Q: What does ML-r2SCAN give for CsNbTeO<sub>6</sub> (Imma)?
A: The lattice vibrational free energy at 200 K is 52 meV atom⁻¹.

Task: estimate the ML-r2SCAN result for Li<sub>2</sub>Zr<sub>3</sub>N<sub>4</sub> (R-3m).
Answer: LSPR quality factor −ε′/ε″ (λ = 633 nm) 0.7